Surrogate-model predictions

Task: estimate the ML-predicted HSE06 result for a single Fe interstitial and substitutional Ag on the Si site side by side in diamond cubic Si.
Answer: fixed-charge binding energy (q = +1) 0.87 eV

Q: What does estimated HSE06 give for Li on Hf's site next to Re on Hf's site in monoclinic HfO2 (P21/c)?
A: The stabilization energy of the pair in Li_Hf(-3) + Re_Hf(+2) → Li_Hf–Re_Hf(-1) is 1.72 eV.

Q: What does surrogate HSE06 give for an interstitial Cu atom as a nearest neighbour of one Ni atom in an interstitial position in α-GaN?
A: The binding energy of the pair in charge state +3 is -0.7 eV.

Task: estimate the ML-estimated HSE06 result for a nearest-neighbor pair of Te replacing a C atom and As in place of one Si atom in 4H-SiC.
Answer: binding energy (positive if they attract) (As_Si(+1) + Te_C(+2) → As_Si–Te_C(+3)) -1.26 eV

Q: What does ML-predicted HSE06 give for the Cl_i-H_i complex in zinc-blende ZnTe?
A: The binding energy for all-neutral constituents is 2.62 eV.

Task: estimate the surrogate HSE06 result for N on Si's site next to interstitial N in SiGe, ordered as zinc blende (the real alloy is random).
Answer: binding energy of the pair in charge state 0 1.67 eV

Task: estimate the ML-estimated HSE06 result for substitutional W on the Hf sublattice next to interstitial H in hafnon, HfSiO4.
Answer: binding energy of the complex formed via W_Hf(-2) + H_i(-1) → W_Hf–H_i(-3) 0.37 eV

Q: What does ML-estimated HSE06 give for a nearest-neighbor pair of substitutional yttrium on the zirconium sublattice and a phosphorus atom occupying an oxygen site in monoclinic ZrO2 (P21/c)?
A: The association energy for P_O(-1) + Y_Zr(-1) → P_O–Y_Zr(-2) is -0.22 eV.

Task: estimate the surrogate HSE06 result for the C_O-Be_i pair in β-Ga2O3 (C2/m).
Answer: pair binding energy for a Fermi level at the conduction band's bottom 2.8 eV

Q: What does ML-predicted HSE06 give for Mn at an interstitial site adjacent to interstitial Mn in hexagonal La2O3 (P-3m1)?
A: The fixed-charge binding energy for Mn_i(+3) + Mn_i(+3) → Mn_i–Mn_i(+6) is -0.77 eV.

Task: estimate the ML-estimated HSE06 result for Br on O's site next to interstitial K in α-quartz SiO2 (P3221).
Answer: binding energy of the neutral pair 3.78 eV

Q: What does ML-predicted HSE06 give for As substituting for O and Si occupying one O site side by side in bixbyite Y2O3?
A: The fixed-charge binding energy for As_O(-1) + Si_O(+4) → As_O–Si_O(+3) is 3.41 eV.

Task: estimate the ML-HSE06 result for a nearest-neighbor pair of phosphorus replacing a boron atom and hafnium in place of one boron atom in h-BN (P63/mmc).
Answer: equilibrium binding energy at the valence band's top -1.38 eV

Q: What does ML-HSE06 give for Ag on Zn's site next to interstitial Fe in InGaZnO4 (P2/m) (an ordered alloy)?
A: The stabilization energy of the pair in Ag_Zn(0) + Fe_i(+2) → Ag_Zn–Fe_i(+2) is 1.25 eV.

Q: What does ML-predicted HSE06 give for a nearest-neighbor pair of substitutional Si on the Zr sublattice and a Sc atom occupying a Hf site in HfZrO4 (Pc) (an ordered alloy)?
A: The association energy for Sc_Hf(-1) + Si_Zr(-1) → Sc_Hf–Si_Zr(-2) is 0.06 eV.

Q: What does estimated HSE06 give for Ag on Mo's site next to Mg on Mo's site in 2H-MoS2 (P63/mmc)?
A: The binding energy (positive if they attract) (between neutral defects) is 1.15 eV.

Task: estimate the ML-predicted HSE06 result for the Li_Si-Sn_Si complex in β-Si3N4 (P63/m).
Answer: binding energy for E_F pinned at the conduction band's bottom -1.83 eV

Task: estimate the ML-estimated HSE06 result for the nearest-neighbour configuration of a single Sn vacancy and Cd at a site normally held by Sn in rutile SnO2.
Answer: binding energy in the neutral charge state 2.05 eV

Q: What does estimated HSE give for interstitial H next to interstitial vanadium (V, which isn't a vacancy) in wurtzite ZnO (P63mc)?
A: The binding energy Eb for (H(i)–vanadium(i))⁴⁺ formed from H(i)⁺ + vanadium(i)³⁺ (isolated defects minus complex) is -1.19 eV.

Q: What does ML-HSE06 give for a complex of interstitial Cl and the N vacancy at nearest-neighbour separation in wurtzite AlN?
A: The binding energy evaluated at the valence band's top is -0.63 eV.

Task: estimate the estimated HSE06 result for Zn on Al's site next to interstitial O in α-Al2O3.
Answer: binding energy of the pair in charge state +2 0.37 eV

Q: What does ML-estimated HSE06 give for a N_O substitution paired with tungsten substituting for zirconium in zircon-type ZrSiO4?
A: The pair binding energy for a Fermi level at the valence band's top is -2.6 eV.

Task: estimate the ML-estimated HSE06 result for a complex of Au on the C site and Mg in place of one C atom in C (Fd-3m).
Answer: binding energy (positive if they attract) (between neutral defects) 6.73 eV

Task: estimate the ML-estimated HSE06 result for Mn on the Ga sublattice in the first coordination shell of the N_As substitutional defect in zinc-blende GaAs.
Answer: binding energy (attraction positive) for Mn_Ga(0) + N_As(0) → Mn_Ga–N_As(0) 0.37 eV